Estimated by a model fitted to DFT

| Crystal | Theory | Work of separation [J/m²] |
|---|---|---|
| chalcopyrite MgGeP2(100)/tetragonal LuVO4(110) junction | ML-r²SCAN+rVV10 | 0.94 |